Predictions of a model fitted to DFT.

With ML-r2SCAN+U, we obtain for Ag2CoF4 (Pbca) a F_vib including zero-point energy at 600 K of -152 meV/atom.

With ML-r2SCAN+rVV10, we obtain for Mn5Cu5Te4P6Se30 (C2) a F_vib including zero-point energy at 600 K of -183 meV/atom.

Calculations on BaMg5Si3 (Cmcm) with ML-r2SCAN yield a F_vib including zero-point energy at 600 K of -130 meV/atom.

With ML-r2SCAN, we obtain for Y4SiO8 (Pnma) a F_vib including zero-point energy at 600 K of -38 meV/atom.

Calculations on Sr3Zr2Ga6O15 (P21/m) with ML-r2SCAN yield a F_vib including zero-point energy at 600 K of -62 meV/atom.

With ML-r2SCAN, we obtain for SrZn5Si3 (Cmcm) a F_vib including zero-point energy at 600 K of -160 meV/atom.

Calculations on Y3Cu3Sb4 (I-43d) with ML-r2SCAN yield a F_vib including zero-point energy at 600 K of -186 meV/atom.

Calculations on Co4Sn3O12 (P1) with ML-r2SCAN yield a F_vib including zero-point energy at 600 K of -15 meV/atom.

With ML-r2SCAN, we obtain for Ba2Cr2O7 (Pnma) a F_vib including zero-point energy at 600 K of -77 meV/atom.

With ML-r2SCAN+U, we obtain for ScSi(PO4)2 (C2/m) a F_vib including zero-point energy at 600 K of 22 meV/atom.

With ML-r2SCAN, we obtain for SrCdO2 (Pnma) a F_vib including zero-point energy at 600 K of -112 meV/atom.

With ML-r2SCAN+U, we obtain for Sm4Mg2Ni2Pb3O17 (P3) a F_vib including zero-point energy at 600 K of -66 meV/atom.

Calculations on Li2(MoH4)(NH2) (P21) with ML-r2SCAN yield a F_vib including zero-point energy at 600 K of 103 meV/atom.

Calculations on GaAsO4 (Imma) with ML-r2SCAN+U yield a F_vib including zero-point energy at 600 K of -15 meV/atom.

With ML-r2SCAN+U, we obtain for Nd2Cr2O7 (I41/a) a F_vib including zero-point energy at 600 K of -52 meV/atom.

Calculations on Al24In7GaO48 (R3) with ML-r2SCAN yield a F_vib including zero-point energy at 600 K of 6 meV/atom.

Calculations on Co5CrO8 (C2/m) with ML-r2SCAN+U yield a F_vib including zero-point energy at 600 K of -19 meV/atom.

Calculations on Aurivillius-phase Sr2Bi4Ti5O18 (Aea2) with ML-r2SCAN yield a F_vib including zero-point energy at 600 K of -70 meV/atom.

With ML-r2SCAN+rVV10, we obtain for BaHfSeS2 (P4/mmm) a F_vib including zero-point energy at 600 K of -193 meV/atom.

Calculations on V2InSbPd9 (P-62m) with ML-r2SCAN yield a F_vib including zero-point energy at 600 K of -180 meV/atom.

Calculations on TlMgAuSe2 (Cmme) with ML-r2SCAN+rVV10 yield a F_vib including zero-point energy at 600 K of -241 meV/atom.

With ML-r2SCAN+U, we obtain for NiPt(FeO3)2 (P1) a F_vib including zero-point energy at 600 K of -34 meV/atom.

Calculations on Pr7O12 (R-3) with ML-r2SCAN yield a F_vib including zero-point energy at 600 K of -97 meV/atom.

With ML-r2SCAN, we obtain for TaAlNi22PtO26 (P-3m1) a F_vib including zero-point energy at 600 K of -45 meV/atom.

With ML-r2SCAN, we obtain for AlGa12C2 (R3m) a F_vib including zero-point energy at 600 K of -146 meV/atom.

With ML-r2SCAN+rVV10, we obtain for MoP2S2 (P-3m1) a F_vib including zero-point energy at 600 K of -71 meV/atom.

Calculations on BaNi4O8 (R-3m) with ML-r2SCAN+U yield a F_vib including zero-point energy at 600 K of -21 meV/atom.

Calculations on SrLa2PtO6 (P21/c) with ML-r2SCAN yield a F_vib including zero-point energy at 600 K of -85 meV/atom.

With ML-r2SCAN, we obtain for La3YO6 (Cmc21) a F_vib including zero-point energy at 600 K of -92 meV/atom.

Calculations on Sc5In3 (P63/mcm) with ML-r2SCAN yield a F_vib including zero-point energy at 600 K of -179 meV/atom.

With ML-r2SCAN+rVV10, we obtain for MgCa2As2 (P-3m1) a F_vib including zero-point energy at 600 K of -156 meV/atom.

Calculations on RuSc2O7F (Cmmm) with ML-r2SCAN yield a F_vib including zero-point energy at 600 K of -33 meV/atom.